These calculated values have been blurred a little, so none is exact.

Based on approximate HSE06, the E_b (energy cost of separating the pair) for neutral pair from neutral constituents for a defect pair of a missing N atom and a B-on-N antisite defect (v_N–B_N) in h-BN is estimated at 2.21 eV.
Property: E_b (energy cost of separating the pair) for neutral pair from neutral constituents; system: a defect pair of a missing N atom and Ga-site Ca (v_N–Ca_Ga) in GaN; approximate HSE06 value: 3.9 eV.
Based on approximate HSE06, the E_b (energy cost of separating the pair) for neutral pair from neutral constituents for a defect pair of In-site Sn and P-site C (Sn_In–C_P) in InP is estimated at about 1.97 eV.
As for a defect pair of O-site N and Hf-site Al (N_O–Al_Hf) in ferroelectric orthorhombic HfO2, the E_b (energy cost of separating the pair) for neutral pair from neutral constituents with approximate HSE06 comes out at 2.31 eV.
The E_b (energy cost of separating the pair) for neutral pair from neutral constituents for a defect pair of Al-site Si and Al-site Ga (Si_Al–Ga_Al) in θ-Al2O3, according to approximate HSE06, is 0.59 eV.
The approximate HSE06 number for the E_b (energy cost of separating the pair) for neutral pair from neutral constituents of F on C's site next to Mg on Si's site in 4H-SiC (P63mc) is 5.39 eV.
The approximate HSE06 prediction for the E_b (energy cost of separating the pair) for neutral pair from neutral constituents of a defect pair of Zr-site Sc and Zr-site Ga (Sc_Zr–Ga_Zr) in monoclinic ZrO2 (P21/c) (remark: the host may rearrange around Ga_Zr–Sc_Zr(0)) is 1.76 eV.
If approximate HSE06 is used for interstitial H next to interstitial O in HfO2 (Pca21), the resulting E_b (energy cost of separating the pair) for neutral pair from neutral constituents is 3.39 eV.
The table lists the approximate HSE06 E_b (energy cost of separating the pair) for neutral pair from neutral constituents for a defect pair of a missing O atom and Ge-site Al (v_O–Al_Ge) in rutile GeO2 as about 2.74 eV.
Approximate HSE06 E_b (energy cost of separating the pair) for neutral pair from neutral constituents for a defect pair of a F interstitial and Si-site Hf (F_i–Hf_Si) in low quartz (SiO2) (remark: the host may rearrange around Hf_Si–F_i(0); Hf_Si–F_i can rearrange into a lower defect; F_i can rearrange into a lower defect): about 0.80 eV.
If approximate HSE06 is used for a defect pair of Hf-site Mg and Hf-site In (Mg_Hf–In_Hf) in monoclinic HfO2 (P21/c) (remark: the host may rearrange around In_Hf–Mg_Hf(0)), the resulting E_b (energy cost of separating the pair) for neutral pair from neutral constituents is 0.9 eV.
With exchange and correlation described by approximate HSE06, the E_b (energy cost of separating the pair) for neutral pair from neutral constituents for S on As's site next to Te on As's site in CuAu-I ordered InGaAs2 (P-4m2, an ordered alloy) is -0.1 eV.
We report the approximate HSE06 E_b (energy cost of separating the pair) for neutral pair from neutral constituents for a defect pair of Ga-site Sn and N-site O (Sn_Ga–O_N) in GaN as about 0.6 eV.
Density functional theory with approximate HSE06 puts the E_b (energy cost of separating the pair) for neutral pair from neutral constituents for a defect pair of a H interstitial and a missing O atom (H_i–v_O) in α-quartz SiO2 at 1.50 eV.
As for a defect pair of O-site N and Al-site Ga (N_O–Ga_Al) in α-Al2O3, the E_b (energy cost of separating the pair) for neutral pair from neutral constituents with approximate HSE06 comes out at 0.37 eV.
The approximate HSE06 value of the E_b (energy cost of separating the pair) for neutral pair from neutral constituents for a defect pair of O-site F and Zn-site Cu (F_O–Cu_Zn) in ZnO is about 0.8 eV.
Using approximate HSE06, we find that the E_b (energy cost of separating the pair) for neutral pair from neutral constituents for Cl on O's site next to interstitial O in monoclinic ZrO2 (P21/c) (remark: Cl_O–O_i(0) has rearranged away from the named sites) is about 2.8 eV.
As for Ge on Si's site next to P on C's site in 4H-SiC (P63mc), the E_b (energy cost of separating the pair) for neutral pair from neutral constituents with approximate HSE06 comes out at 0.03 eV.
